These calculated values have been blurred a little, so none is exact

MgO (Fm-3m), N on O's site next to Na on Mg's site
functional: approximate HSE06
-1/-2 level, VBM-referenced: 3.38 eV

c-Si, Au_Si-Mn_i complex
functional: approximate HSE06
energy of the 0/-1 transition above the valence band top: 1.07 eV

In0.5Ga0.5As, with In and Ga in alternate (001) planes (the real alloy is mostly random), Te on As's site next to a vacancy of As
functional: approximate HSE06
thermodynamic +2/0 level above the valence band: 0.64 eV

α-quartz SiO2, As on Si's site next to a vacancy of O
functional: approximate HSE06
remark: at or just beyond a band edge in HSE06
location of ε(-1/-2) above the valence band edge: 8.13 eV

α-Al2O3, nearest-neighbour configuration of the Al monovacancy and F substituting for O
functional: approximate HSE06
position of the -1/-2 level above the VBM: 1.71 eV

bulk 2H-MoS2, complex of F on the S site and substitutional Se on the S sublattice
functional: approximate HSE06
remark: F_S–Se_S(0) has its parts in two layers; F_S–Se_S(-1) has its parts in two layers
E(0/-1) − E_VBM: 0.9 eV

rutile SnO2, vacancy on the Sn sublattice as a nearest neighbour of an interstitial H atom
functional: approximate HSE06
remark: v_Sn–H_i can rearrange into a lower defect
location of ε(-2/-3) above the valence band edge: 1.95 eV

C (Fd-3m), C vacancy beside B on the C site
functional: approximate HSE06
remark: B_C–v_C(-3) may not be converged
location of ε(-2/-3) above the valence band edge: 5.02 eV